Estimates, from a fitted model

For each compound: ML-estimated bulk modulus [GPa]; ML-estimated enthalpy of formation [eV/atom]
AlH4Rb (Pnma) | 9.9, -0.28
O4Ru | 12.2, -0.64
AlAs12Ni4 | 110, -0.25
YCoIn5 | 77, -0.32
Br11Fe3Li3Zn | 20.6, -1.2
Cl0.2Br1.8 | 8.2, -0.09
O1.909Sm0.66Zr0.34 (Fm-3m) | 156, -3.8
CGe2S | 39.4, 0.01
CuPbPr | 65, -0.50
Be3Sb1.95Cr0.05Ge6O18 | 92, -2.0
AgCdCo2F7 (Fd-3m) | 85, -2.1
FeGeO2F (I4/mmm) | 84, -1.9
Pr2Co(SO4)2(TeO3)2 | 48.7, -2.1
Si4Tm2CN6 (P21/c) | 164, -1.4
Co2ScO4 | 202, -2.2
CaNiO2 | 121, -2.2
Ni3O | 184, -0.45
Ba0.67Sr0.33Si2 (Pnma) | 34.5, -0.47
V0.89Cr0.11 | 168, -0.03
SmMn0.92Zn0.08O3 | 161, -3.0
B0.75Ga0.25N | 268, -1.1
DyIS | 24.6, -2.1
Bi2In4O9 | 117, -1.7